- HfZn2 in P63/mmc, (20-23)-oriented surface: ML-RPBE adsorption energy of CO by RPBE -1.90 eV
- BiGa2AsS6 in Cm, (010)-oriented surface: ML-RPBE adsorption energy of CO by RPBE -0.30 eV